# Neural-network predictions for possibly hypothetical materials (not first-principles results)

| Crystal | Space group | Case | Functional | Remark | Result |
|---|---|---|---|---|---|
| TlLaP2S6 | P21/c | Dy incorporated on the Tl sublattice, growth conditions giving the lowest defect formation energy | ML-r²SCAN+rVV10 with HSE06 band edges | further charges may be stable | formation energy with the Fermi level at midgap 1.91 eV |
| yttrium oxyfluoride (YOF) | R-3m | H interstitial, growth conditions giving the lowest defect formation energy | ML-r²SCAN with HSE06 band edges | further charges may be stable | formation energy with the Fermi level at midgap 1.58 eV |
| GdMoN3 | Pna21 | - | ML-r²SCAN, with HSE06's ε∞ | - | static ε_r 50.2 |
| K3BSe3(010) surface | C2/c | - | ML-r2SCAN | - | ionisation energy 3.75 eV |
| NaMnAs2O7 | C2 | - | ML-r²SCAN+U | - | conduction-band effective mass 1.51 mₑ |
| cubic CaS (100) contacted by tetragonal TaTe4 (100) | - | - | ML-r²SCAN+rVV10 with HSE06 band edges | this method failed a lab check | n-type Schottky barrier height 2.66 eV |
| P4mm BaTiO3(100) on Pnna GeOSe(001) | - | - | ML-r²SCAN+rVV10 with HSE06 band edges | - | valence-band edge of BaTiO3 above that of GeOSe 0.56 eV |
| MnV7Cr7AsO24 | P-1 | evaluated at temperature T = 300 K | ML-r²SCAN+U | - | monoisotopic lattice thermal conductivity 13.7 W/(m·K) |
| Pd(111) on Ni2Si(210) (Co2Si structure) | - | - | ML-r²SCAN+rVV10 | this method failed a lab check | work of interfacial separation per unit area 3.98 J m⁻² |
| ScSb5O14 | P-1 | - | ML-r2SCAN | - | mean linear CTE at 300 K 3.8 10⁻⁶/K |
| Y21Co3Si28PtRh14 | R3 | - | ML-r2SCAN | - | enthalpy of formation -1.01 eV/atom |
| bilayer Ta3TeCl7 | - | - | ML-r²SCAN+rVV10 | this method failed a lab check | separation work 0.242 J m⁻² |